NdAl3(GaO3)4 in C2/c, evaluated at temperature T = 300 K by ML-r²SCAN => isotopically pure lattice thermal conductivity 8.0 W/(m K)
lithium mercury oxide LiHgO in I4/mmm by ML-r²SCAN => mean lattice thermal conductivity with one isotope of each element at 300 K by the Boltzmann equation in r2SCAN 4.1 W/(m K)
cesium thallium indium antimonide Cs6TlInSb4 in P-1 by ML-r²SCAN => mean lattice thermal conductivity with one isotope of each element at 300 K by the Boltzmann equation in r2SCAN 0.240 W/(m K)
ThSi5Pb2O16 in Imm2 by ML-r²SCAN => mean lattice thermal conductivity with one isotope of each element at 300 K by the Boltzmann equation in r2SCAN 2.30 W/(m K)
Na3Sc(BiO3)2 in P2_1/c, evaluated at temperature T = 300 K by ML-r²SCAN => isotopically pure lattice thermal conductivity 2.62 W/(m K)
calcium antimonide Ca5Sb8 in C2/m by ML-r²SCAN => mean lattice thermal conductivity with one isotope of each element at 300 K by the Boltzmann equation in r2SCAN 1.46 W/(m K)
Co2S2BrCl in Pmmn, at 300 K by ML-r2SCAN+rVV10 => isotopically pure lattice thermal conductivity 14.0 W/(m K)
potassium copper hafnium selenide KCuHfSe3 in Pnma by ML-r²SCAN => mean lattice thermal conductivity with one isotope of each element at 300 K by the Boltzmann equation in r2SCAN 1.35 W/(m K)
Cu2OI2 in Ibam, evaluated at temperature T = 300 K by ML-r2SCAN+rVV10 => isotopically pure lattice thermal conductivity 2.02 W/(m K)
lead oxide Pb3O4 in Pbcm, evaluated at temperature T = 300 K by ML-r2SCAN+U => isotopically pure lattice thermal conductivity 1.56 W/(m K)
yttrium oxide YO2 in R-3 by ML-r²SCAN => mean lattice thermal conductivity with one isotope of each element at 300 K by the Boltzmann equation in r2SCAN 14.0 W/(m K)
nickel titanium oxide Ni3TiO5 in P-3, evaluated at temperature T = 300 K by ML-r2SCAN+U => isotopically pure lattice thermal conductivity 10.1 W/(m K)
yttrium indium phosphide YIn11P12 in Pc by ML-r2SCAN+rVV10 => mean lattice thermal conductivity with one isotope of each element at 300 K by the Boltzmann equation in r2SCAN 23.5 W/(m K)
Li2ZnSeS in R3m by ML-r²SCAN => mean lattice thermal conductivity with one isotope of each element at 300 K by the Boltzmann equation in r2SCAN 8.7 W/(m K)
thallium scandium sulfide TlScS2 in R-3m, evaluated at temperature T = 300 K by ML-r2SCAN+rVV10 => isotopically pure lattice thermal conductivity 2.29 W/(m K)
potassium cobalt manganese oxide KCoMn2O6 in Cmcm, evaluated at temperature T = 300 K by ML-r2SCAN+U => isotopically pure lattice thermal conductivity 23.3 W/(m K)
BaNi(WO4)2 in C2/m, evaluated at temperature T = 300 K by ML-r2SCAN+U => isotopically pure lattice thermal conductivity 1.51 W/(m K)
bismuth copper cobalt oxide Bi2CuCoO6 in P2_1/m, evaluated at temperature T = 300 K by ML-r2SCAN+U => isotopically pure lattice thermal conductivity 3.10 W/(m K)
Cu(BrO3)(OH) in P2_12_12, evaluated at temperature T = 300 K by ML-r2SCAN+rVV10 => isotopically pure lattice thermal conductivity 2.25 W/(m K)
Mg2GaSbN4 in Pmn2_1, evaluated at temperature T = 300 K by ML-r²SCAN => isotopically pure lattice thermal conductivity 64 W/(m K)
neodymium iridium oxide Nd3IrO6 in R-3, evaluated at temperature T = 300 K by ML-r²SCAN => isotopically pure lattice thermal conductivity 6.4 W/(m K)
Ba2Ca2Ga2GeAs6 in P2_1/c by ML-r2SCAN+rVV10 => mean lattice thermal conductivity with one isotope of each element at 300 K by the Boltzmann equation in r2SCAN 1.34 W/(m K)
Gd2Si4CN6 in P2_1/c, evaluated at temperature T = 300 K by ML-r²SCAN => isotopically pure lattice thermal conductivity 3.3 W/(m K)
Sr2BiAlO6 in I4/m by ML-r²SCAN => mean lattice thermal conductivity with one isotope of each element at 300 K by the Boltzmann equation in r2SCAN 2.76 W/(m K)
zirconium tungsten nitride Zr3WN6 in Cmc2_1 by ML-r²SCAN => mean lattice thermal conductivity with one isotope of each element at 300 K by the Boltzmann equation in r2SCAN 6.9 W/(m K)
La2Y3Ta3Si2O19 in C2/m, evaluated at temperature T = 300 K by ML-r²SCAN => isotopically pure lattice thermal conductivity 2.63 W/(m K)
cadmium scandium oxide CdSc2O4 in Fd-3m, evaluated at temperature T = 300 K by ML-r2SCAN+U => isotopically pure lattice thermal conductivity 13.6 W/(m K)
Al2TeS2 in P-3m1 by ML-r²SCAN => mean lattice thermal conductivity with one isotope of each element at 300 K by the Boltzmann equation in r2SCAN 4.7 W/(m K)
As2TeS2 in Cc by ML-r2SCAN+rVV10 => mean lattice thermal conductivity with one isotope of each element at 300 K by the Boltzmann equation in r2SCAN 1.04 W/(m K)
potassium tin telluride K2SnTe3 in P-1 by ML-r2SCAN+rVV10 => mean lattice thermal conductivity with one isotope of each element at 300 K by the Boltzmann equation in r2SCAN 0.43 W/(m K)
cobalt gallium titanium oxide CoGa2TiO6 in C2, evaluated at temperature T = 300 K by ML-r2SCAN+U => isotopically pure lattice thermal conductivity 9.9 W/(m K)
strontium bismuth manganese sulfide Sr2BiMnS5 in Cmc2_1, evaluated at temperature T = 300 K by ML-r²SCAN => isotopically pure lattice thermal conductivity 0.97 W/(m K)